Machine-learning estimates, not calculations

| Crystal | Method | Remark | Work of interfacial separation [J/m^2] |
|---|---|---|---|
| YB4(001) on top of BaS(100) | surrogate r2SCAN+rVV10 | this method failed a lab check: work of separation | 1.6 |
| Pm-3m CuAu3(110) on Fd-3m LaPt2(110) | surrogate r2SCAN+rVV10 | - | 3.23 |
| CoPt(100) on top of SnTe(110) | surrogate r2SCAN+rVV10 | this method failed a lab check: work of separation | 2.17 |
| LaSF(001) on top of Ba2NF(0001) | surrogate r2SCAN+rVV10 | - | 1.13 |
| Ru(0001) on top of HfW2(111) | surrogate r2SCAN+rVV10 | - | 5.98 |
| Zr3Si(100) on top of BaCO3(101) | surrogate r2SCAN+rVV10 | this method failed a lab check: work of separation | 1.24 |
| Fe(110) on top of BaAg2(112) | surrogate r2SCAN+rVV10 | - | 2.1 |
| TiAl(110) on top of BeTe(100) | surrogate r2SCAN+rVV10 | this method failed a lab check: work of separation | 1.93 |
| P4/mmm BaNb7O9(001) on F-43m SiC(110) | surrogate r2SCAN+rVV10 | this method failed a lab check: work of separation | 1.86 |
| W2C(101) on top of YAg(100) | surrogate r2SCAN+rVV10 | - | 4.16 |
| Ti2O3(11-20) on top of NbB2(10-11) | surrogate r2SCAN+rVV10 | - | 1.77 |
| Pa(101) on top of ZnIn2Te4(001) | surrogate r2SCAN+rVV10 | this method failed a lab check: work of separation | 2.31 |